Estimated by a model fitted to DFT

ML-HSE06 gives Fe occupying one Al site in the first coordination shell of the Nb-on-Al substitution in wurtzite AlN (space group P63mc) a binding energy (positive if they attract) (between neutral defects) of 1.51 eV.
estimated HSE06 predicts that a complex of a single Be interstitial and a single Mo atom replacing Zr at nearest-neighbour separation in m-ZrO2 has a binding energy of the +1 complex of 0.88 eV.
estimated r2SCAN predicts that Ni on the C site paired with a C vacancy in charge state 0 in SiC (4H) has an energy barrier for diffusion (excluding formation) of 4.6 eV.
ML-predicted HSE06 gives a complex of P on the Hf site and Si at a Hf site in m-HfO2 an energy lowering upon pairing, P_Hf(-3) + Si_Hf(-2) → P_Hf–Si_Hf(-5) of -0.25 eV.